Estimated by a model fitted to DFT

Calculations on In on Hf's site next to interstitial Be in monoclinic HfO2 with ML-predicted HSE06 (remark: shallow levels aren't counted) yield a (+1/-1) level measured from the valence band maximum of 4.62 eV.
With ML-HSE06, we obtain for In on Al's site next to Si on Al's site in wurtzite AlN (P63mc) (remark: shallow levels aren't counted) an energy of the +1/-1 transition above the valence band top of 5.34 eV.
Calculations on C on P's site next to Ga on P's site in zinc-blende InP with ML-estimated HSE06 (remark: shallow levels aren't counted) yield a transition level above valence band (+1/0) of 0.36 eV.
Calculations on Ag substituting for Zr directly beside Ta on the Hf sublattice in HfZrO4 (Pc) (an ordered alloy) with ML-predicted HSE06 (remark: shallow levels aren't counted) yield a position of the -3/-4 level above the VBM of 5.41 eV.
Calculations on a single Be interstitial immediately neighbouring P on the C sublattice in 4H-SiC with estimated HSE06 (remark: shallow levels aren't counted) yield a +3/+1 ionization level above the VBM of 1.39 eV.
Calculations on a complex of a Cl interstitial and an extra, interstitial Cr atom in diamond cubic Si (Fd-3m) with ML-HSE06 (remark: shallow levels aren't counted) yield a E(+2/+1) − E_VBM of 0.28 eV.
Calculations on the Ga_S-Fe_i pair in bulk 2H-WS2 with ML-estimated HSE06 (remark: shallow levels aren't counted) yield a (0/-1) level measured from the valence band maximum of 1.5 eV.
Calculations on substitutional S on the O site with one C atom in place of a host O atom as its nearest neighbour in corundum (Al2O3) with estimated HSE06 (remark: shallow levels aren't counted) yield a -1/-2 level, VBM-referenced of 5.16 eV.
Calculations on a complex of an In_Ge substitution and zinc on the germanium site in germanium with surrogate HSE06 (remark: shallow levels aren't counted) yield a transition level above valence band (-1/-2) of 0.33 eV.
Calculations on a nearest-neighbor pair of Sn in place of one Ga atom and a N atom occupying an O site in β-Ga2O3 with ML-HSE06 (remark: shallow levels aren't counted) yield a +1/0 ionization level above the VBM of 1.69 eV.
Calculations on the Be-on-W substitution paired with one Na atom in place of a host W atom at nearest-neighbour distance in 2H-WSe2 (P63/mmc) with ML-HSE06 (remark: shallow levels aren't counted) yield a transition level above valence band (-2/-3) of 1.19 eV.
With ML-predicted HSE06, we obtain for a complex of sodium substituting for gallium and sulfur substituting for arsenic in zinc-blende GaAs (remark: shallow levels aren't counted) a thermodynamic 0/-1 level above the valence band of 0.07 eV.
Calculations on As on O's site next to Nb on Zr's site in monoclinic ZrO2 with ML-estimated HSE06 (remark: shallow levels aren't counted) yield a transition level above valence band (0/-1) of 4.12 eV.
With ML-estimated HSE06, we obtain for Ga replacing a B atom paired with Sc in place of one B atom in cubic BN (remark: shallow levels aren't counted) a (+1/0) level measured from the valence band maximum of 0.09 eV.
Calculations on C replacing an O atom next to a H interstitial in wurtzite ZnO with ML-estimated HSE06 (remark: shallow levels aren't counted) yield a transition level for +5/+3 relative to the VBM of 0.02 eV.
With ML-estimated HSE06, we obtain for the nearest-neighbour pair of the Si-on-Ga substitution and interstitial Mn in wurtzite GaN (P63mc) (remark: shallow levels aren't counted) a location of ε(+2/+1) above the valence band edge of 1.81 eV.
Calculations on a nickel interstitial complexed with a vanadium interstitial in bixbyite indium oxide with ML-HSE (remark: shallow levels aren't counted) yield a (+2/+1) level relative to the valence band maximum of 2.18 eV.
With estimated HSE06, we obtain for an As atom occupying a N site next to Zr at a Si site in β-Si3N4 (remark: shallow levels aren't counted) a thermodynamic charge transition level (+1/0) from the valence band of 1.43 eV.
Calculations on Sc on Ge's site next to Si on O's site in rutile GeO2 with ML-HSE06 (remark: shallow levels aren't counted) yield a (+1/0) level measured from the valence band maximum of 2.56 eV.
Calculations on Br on S's site next to Na on Mo's site in 2H-MoS2 (P63/mmc) with ML-HSE06 (remark: shallow levels aren't counted) yield a -1/-2 thermodynamic level (from VBM) of 0.68 eV.
With ML-estimated HSE06, we obtain for a Mo_Si substitution beside a C atom occupying an O site in hafnon (HfSiO4) (remark: shallow levels aren't counted) a transition level above valence band (+6/+5) of 1.47 eV.
With ML-HSE06, we obtain for a complex of a B_Ti substitution and a Lu_Ti substitution in tetragonal SrTiO3 (remark: shallow levels aren't counted) a ε(-1/-2) referenced to the valence band edge of 0.74 eV.
With ML-predicted HSE06, we obtain for the In vacancy beside La at an In site in In0.5Ga0.5As, with In and Ga in alternate (001) planes (the real alloy is mostly random) (remark: shallow levels aren't counted) an energy of the -1/-2 transition above the valence band top of 0.51 eV.
With ML-estimated HSE06, we obtain for a nearest-neighbor pair of a Be atom at an interstitial site and a N atom occupying a C site in diamond (remark: shallow levels aren't counted) a (+2/+1) level measured from the valence band maximum of 0.36 eV.
With surrogate HSE06, we obtain for Lu in place of one Ga atom next to a Mn atom at an interstitial site in crystalline InGaZnO4, with Ga and Zn ordered in rows (remark: shallow levels aren't counted) a thermodynamic charge transition level (+4/+3) from the valence band of 0.38 eV.
Calculations on the F_O-Ge_Cu pair in Cu2O (Pn-3m) with estimated HSE06 (remark: shallow levels aren't counted) yield a +1/0 thermodynamic level (from VBM) of 0.18 eV.
Calculations on a nearest-neighbor pair of a missing silicon atom and arsenic at a silicon site in sinoite (Si2N2O) with ML-estimated HSE06 (remark: shallow levels aren't counted) yield a (-3/-5) level measured from the valence band maximum of 5.86 eV.
With ML-HSE06, we obtain for a nearest-neighbor pair of a Te atom occupying an O site and a Cu_Zr substitution in zircon-type ZrSiO4 (remark: shallow levels aren't counted) a transition level above valence band (-1/-2) of 3.28 eV.
Calculations on the La_Ti-Te_O pair in anatase TiO2 with ML-estimated HSE06 (remark: shallow levels aren't counted) yield a +1/-1 ionization level above the VBM of 2.21 eV.